TaHf7O16 in P1, #1 | ML-r2SCAN | electron effective mass m*: 7 m₀
K2Sn4TeI8 in I4/m | ML-HSEsol | total (electronic + ionic) dielectric constant: 22
Be9Mg3Se4S8 in P-43m, #215, paired Be-on-Mg and Mg-on-Be antisites, charge: 0 | ML-r2SCAN+rVV10 | formation energy of a close antisite pair: -0.2 eV
body-centered cubic W, dilute Sn dopant | ML-r2SCAN | solution energy E_sol (elemental solute reference): 1.8 eV
W3NaCl9 in P-31m, #162 | ML-r2SCAN+U (remark: without LO-TO splitting) | ω_max(Γ): 332 1/cm
Al2MgTe4 in P-1, #2, migration of the Mg vacancy, ion charge: 1, path: the easiest | ML-r2SCAN on a learned potential's paths | E_mig: 0.9 eV
hexagonal MoS2 (0001) on top of InAs (100) | ML-r2SCAN+rVV10 with HSE06 band edges | valence band offset of MoS2 with respect to InAs: -0.9 eV
ScLu6BO12 in R-3, #148 | ML-r2SCAN | bulk modulus B: 165 GPa
Na2Gd2O in P4/mmm, #123 | ML-r2SCAN | bare plasma frequency ωpl: 3.0 eV
CuPdCa2(210) surface in Fm-3m, #225 | ML-PBEsol | vacuum work function: 2.9 eV
LaSi2P6 in Cmc2_1, #36 | ML-r2SCAN (remark: without LO-TO splitting) | ω_max(Γ): 536 1/cm
amorphous Mo54Hf46 oxide | ML-r2SCAN with HSE06's shift (remark: a learned potential made the glass; this method failed a lab check) | estimated Eg (Tauc): 4.0 eV